Estimates, from a fitted model

# ML-estimated lattice constant a [Å]; ML-estimated linear thermal expansion coefficient [ppm/K]; ML-estimated θ_D [K]
GeIrSc2Si2 (P63/mmc) is 7.12 10 399
TiAl1.82Cu0.18 (P63/mmc) is 5.814 12 568
MoMgF6 (R-3) is 5.248 20 360
TiRb2GeO5 (P4/nmm) is 7.27 14 359
Er2InSi2 (P4/mbm) is 7.14 13 285
Sr0.1Ba0.9PrFeCuO5.15 (P4/mmm) is 3.902 13 397
Ti4K2O9 (P42/m) is 8.95 11 510
Nd2Zr1.86Ti0.14O7 (Fd-3m) is 10.93 9 510
LiFe2Mn3O8 (Fd-3m) is 8.74 10 524
Y0.0222Hf0.3478Zr0.37Ti0.26NiSn (F-43m) is 6.282 10 376
PbCs2Br6 (Fm-3m) is 11.00 40 108
SiPd8 (I4/mmm) is 7.52 13 273
InNaC4N4 (Fd-3m) is 9.99 18 142
NbBe4CsO7 (P63mc) is 6.124 10 551
V6K3N11 (P213) is 7.42 15 421
ScKTe2 (R-3m) is 4.267 19 212